Formula, Method, Remark, Result
β-Al0.75Ga1.25O3/β-Al0.25In0.25Ga1.5O3 on β-Al0.25In0.25Ga1.5O3(001), an ML model of a dielectric-dependent hybrid + SOC, this method failed a lab check, ΔEc (β-Al₀.₂₅In₀.₂₅Ga₁.₅O₃ relative to β-Al₀.₇₅Ga₁.₂₅O₃) -0.57 eV
interface of β-(AlₓIn₁₋ₓ)₂O₃ (x = 0.75) with β-Al₁.₂₅In₀.₅Ga₀.₂₅O₃ (substrate: β-In₀.₂₅Ga₁.₇₅O₃(010)), an ML model of a dielectric-dependent hybrid + SOC, this method failed a lab check, ΔEc (β-Al₁.₂₅In₀.₅Ga₀.₂₅O₃ relative to β-Al₁.₅In₀.₅O₃) -0.39 eV
β-In0.25Ga1.75O3/β-Al1.25In0.5Ga0.25O3 on β-Al0.5Ga1.5O3(001), an ML model of a dielectric-dependent hybrid + SOC, this method failed a lab check, ΔEc (β-Al₁.₂₅In₀.₅Ga₀.₂₅O₃ relative to β-In₀.₂₅Ga₁.₇₅O₃) 0.59 eV
interface of PbHfO₃ with SrSnO₃ (substrate: BaSnO₃(001)), an ML model of a dielectric-dependent hybrid + SOC, this method failed a lab check, ΔEc (SrSnO₃ relative to PbHfO₃) -0.78 eV
interface of CaₓPb₁₋ₓHfO₃ (x = 0.5) with KₓAg₁₋ₓTaO₃ (x = 0.5) (substrate: Ba₀.₅Pb₀.₅TiO₃(001)), an ML model of a dielectric-dependent hybrid + SOC, this method failed a lab check, ΔEc (K₀.₅Ag₀.₅TaO₃ relative to Ca₀.₅Pb₀.₅HfO₃) -1.69 eV
interface of Ba₀.₅Pb₀.₅Hf₀.₂₅Sn₀.₇₅O₃ with Sr₀.₅Pb₀.₅Sn₀.₇₅Ge₀.₂₅O₃ (substrate: KTa₀.₅Sb₀.₅O₃(001)), an ML model of a dielectric-dependent hybrid + SOC, this method failed a lab check, ΔEc (Sr₀.₅Pb₀.₅Sn₀.₇₅Ge₀.₂₅O₃ relative to Ba₀.₅Pb₀.₅Hf₀.₂₅Sn₀.₇₅O₃) -1.06 eV
interface of AgNbO₃ with BaSnO₃ (substrate: YLuO₃(001)), an ML model of a dielectric-dependent hybrid + SOC, this method failed a lab check, ΔEc (BaSnO₃ relative to AgNbO₃) -0.03 eV
interface of β-(AlₓIn₁₋ₓ)₂O₃ (x = 0.75) with β-Al₁.₂₅In₀.₂₅Ga₀.₅O₃ (substrate: β-Al₀.₅In₀.₂₅Ga₁.₂₅O₃(2̄01)), an ML model of a dielectric-dependent hybrid + SOC, this method failed a lab check, ΔEc (β-Al₁.₂₅In₀.₂₅Ga₀.₅O₃ relative to β-Al₁.₅In₀.₅O₃) -0.27 eV
interface of SrₓCa₁₋ₓSnO₃ (x = 0.5) with SrₓPb₁₋ₓTiO₃ (x = 0.5) (substrate: Sr₀.₅Pb₀.₅Sn₀.₇₅Ti₀.₂₅O₃(001)), an ML model of a dielectric-dependent hybrid + SOC, this method failed a lab check, ΔEc (Sr₀.₅Pb₀.₅TiO₃ relative to Sr₀.₅Ca₀.₅SnO₃) -0.28 eV
interface of BaₓPb₁₋ₓTiO₃ (x = 0.5) with La₀.₅Y₀.₅Al₀.₇₅Sc₀.₂₅O₃ (substrate: LSAT(001)), an ML model of a dielectric-dependent hybrid + SOC, this method failed a lab check, ΔEc (La₀.₅Y₀.₅Al₀.₇₅Sc₀.₂₅O₃ relative to Ba₀.₅Pb₀.₅TiO₃) 3.24 eV
interface of β-Al₀.₅In₀.₂₅Ga₁.₂₅O₃ with β-(InₓGa₁₋ₓ)₂O₃ (x = 0.25) (substrate: β-Ga₂O₃(010)), an ML model of a dielectric-dependent hybrid + SOC, this method failed a lab check, ΔEc (β-In₀.₅Ga₁.₅O₃ relative to β-Al₀.₅In₀.₂₅Ga₁.₂₅O₃) -0.72 eV
interface of PbHfO₃ with PbZrₓSn₁₋ₓO₃ (x = 0.75) (substrate: BaTiO₃(001)), an ML model of a dielectric-dependent hybrid + SOC, this method failed a lab check, ΔEc (PbZr₀.₇₅Sn₀.₂₅O₃ relative to PbHfO₃) 0.03 eV
LaScO3/SrHf0.5Sn0.5O3 on PbSnO3(001), an ML model of a dielectric-dependent hybrid + SOC, this method failed a lab check, ΔEc (SrHf₀.₅Sn₀.₅O₃ relative to LaScO₃) 0.05 eV
interface of β-(AlₓGa₁₋ₓ)₂O₃ (x = 0.375) with β-Al₁.₂₅In₀.₅Ga₀.₂₅O₃ (substrate: β-AlIn₀.₅Ga₀.₅O₃(001)), an ML model of a dielectric-dependent hybrid + SOC, this method failed a lab check, ΔEc (β-Al₁.₂₅In₀.₅Ga₀.₂₅O₃ relative to β-Al₀.₇₅Ga₁.₂₅O₃) -0.11 eV
interface of PbZrₓGe₁₋ₓO₃ (x = 0.75) with PbZrO₃ (substrate: KTaO₃(001)), an ML model of a dielectric-dependent hybrid + SOC, this method failed a lab check, ΔEc (PbZrO₃ relative to PbZr₀.₇₅Ge₀.₂₅O₃) 0.05 eV
β-Al0.5In0.5GaO3/β-In0.5Ga1.5O3 on β-Al1.25Ga0.75O3(001), an ML model of a dielectric-dependent hybrid + SOC, this method failed a lab check, ΔEc (β-In₀.₅Ga₁.₅O₃ relative to β-Al₀.₅In₀.₅GaO₃) -0.31 eV
interface of β-Al₀.₅In₀.₂₅Ga₁.₂₅O₃ with β-AlInₓGa₁₋ₓO₃ (x = 0.25) (substrate: β-Al₀.₂₅In₀.₂₅Ga₁.₅O₃(2̄01)), an ML model of a dielectric-dependent hybrid + SOC, this method failed a lab check, ΔEc (β-AlIn₀.₂₅Ga₀.₇₅O₃ relative to β-Al₀.₅In₀.₂₅Ga₁.₂₅O₃) 0.34 eV
interface of BaHfₓTi₁₋ₓO₃ (x = 0.5) with LaGaₓSc₁₋ₓO₃ (x = 0.5) (substrate: SrZr₀.₅Hf₀.₅O₃(001)), an ML model of a dielectric-dependent hybrid + SOC, this method failed a lab check, ΔEc (LaGa₀.₅Sc₀.₅O₃ relative to BaHf₀.₅Ti₀.₅O₃) 2.15 eV
interface of CaZrₓTi₁₋ₓO₃ (x = 0.25) with SrZrₓTi₁₋ₓO₃ (x = 0.25) (substrate: Ba₀.₅Pb₀.₅TiO₃(001)), an ML model of a dielectric-dependent hybrid + SOC, this method failed a lab check, ΔEc (SrZr₀.₂₅Ti₀.₇₅O₃ relative to CaZr₀.₂₅Ti₀.₇₅O₃) -0.24 eV
interface of LaGaₓSc₁₋ₓO₃ (x = 0.25) with Ba₀.₅Pb₀.₅Hf₀.₅Ti₀.₅O₃ (substrate: SrZrO₃(001)), an ML model of a dielectric-dependent hybrid + SOC, this method failed a lab check, ΔEc (Ba₀.₅Pb₀.₅Hf₀.₅Ti₀.₅O₃ relative to LaGa₀.₂₅Sc₀.₇₅O₃) -2.12 eV
interface of LaScO₃ with KTaₓSb₁₋ₓO₃ (x = 0.5) (substrate: LaScO₃(001)), an ML model of a dielectric-dependent hybrid + SOC, this method failed a lab check, ΔEc (KTa₀.₅Sb₀.₅O₃ relative to LaScO₃) -1.81 eV
interface of SrZrO₃ with YLuO₃ (substrate: YLuO₃(001)), an ML model of a dielectric-dependent hybrid + SOC, this method failed a lab check, ΔEc (YLuO₃ relative to SrZrO₃) 1.43 eV
KSbO3/KTaO3 on K0.5Ag0.5NbO3(001), an ML model of a dielectric-dependent hybrid + SOC, this method failed a lab check, ΔEc (KTaO₃ relative to KSbO₃) 2.56 eV
β-Ga2O3/β-Al1.25In0.5Ga0.25O3 on β-In0.25Ga1.75O3(010), an ML model of a dielectric-dependent hybrid + SOC, this method failed a lab check, ΔEc (β-Al₁.₂₅In₀.₅Ga₀.₂₅O₃ relative to β-Ga₂O₃) 0.47 eV